Surrogate-model predictions

Crystal, Theory, Work per unit area to separate the interface into two free surfaces [J m⁻²]
cubic PbTe(110) on a cubic NaCl(100) substrate, estimated r²SCAN+rVV10, 0.28
R-3m HgIn(01-12) on I41/amd YSi2(101), estimated r²SCAN+rVV10, 1.47